| crystal | symmetry | theory | distance to the next valence band [eV] |
|---|---|---|---|
| tetragonal Nd2GaO3N | I4mm, No. 107 | ML-DFT-r2SCAN | 0.268 |
| orthorhombic WMoSe3S | Pmn2_1, No. 31 | ML-r2SCAN+rVV10 | 0.096 |
| CsMg4Sb2I2Br | P212121 | ML-r2SCAN+rVV10 | 0.027 |
| triclinic C13H13AgN4O4S | P-1, No. 2 | ML-r2SCAN+rVV10 | 0.079 |
| triclinic MgZr3Mn2As6Se18 | P-1, No. 2 | ML-DFT-r2SCAN | 0.056 |
| monoclinic C15H11Cl3O3 | Cc, No. 9 | ML-r2SCAN+rVV10 | 0.001 |
| monoclinic Na3LiAg4F8 | C2/m, No. 12 | ML-DFT-r2SCAN | 0.009 |
| CsScBr2F2 | P4/mmm | ML-r2SCAN+rVV10 | 0.036 |
| triclinic C26H22N4O10Hg2 | P-1, No. 2 | ML-r2SCAN+rVV10 | 0.064 |
| Sr2Y2Se5 | P21/m | ML-r2SCAN+rVV10 | 0.087 |
| triclinic Be3O5 | P-1, No. 2 | ML-DFT-r2SCAN | 0.099 |
| monoclinic AlV3O9 | Cc, No. 9 | ML-DFT-r2SCAN | 0.008 |
| triclinic C10H8Cl2Cu2B2 | P-1, No. 2 | ML-r2SCAN+rVV10 | 0.038 |
| Sr2Bi2Se5 | Pnma | ML-r2SCAN+rVV10 | 0.004 |
| monoclinic LaTa3S9 | C2/m, No. 12 | ML-DFT-r2SCAN | 0.088 |